Surrogate-model predictions

Compound; Functional; Remark; Work of separation [J m⁻²]
hexagonal HfB2(10-11) on trigonal MgO2H2(0001); surrogate r²SCAN+rVV10; this method failed a lab check: work of separation; 0.7
hexagonal Ti2GaC(10-10) on hexagonal Ti(10-10); surrogate r²SCAN+rVV10; -; 3.6
Nb(110) on ε-TaN-type TaN(11−20); surrogate r²SCAN+rVV10; this method has passed no lab check, and failed one on pairs that react; 3.9
I4/mmm SrGa4(112) on Pa-3 RuTe2(100); surrogate r²SCAN+rVV10; this method failed a lab check: work of separation; 1.4
MAX-phase Ti2GaN(0001) on hexagonal NbN(10-12); surrogate r²SCAN+rVV10; -; 4.8
C2/m Nb6C5(11-1) on Pm-3m TiTc(100); surrogate r²SCAN+rVV10; -; 5.1
P-6m2 TaN(10-11) on Fm-3m ScSe(100); surrogate r²SCAN+rVV10; -; 2.5
R-3m PdCoO2(0001) on Fm-3m NaBr(110); surrogate r²SCAN+rVV10; this method failed a lab check: work of separation; 1.1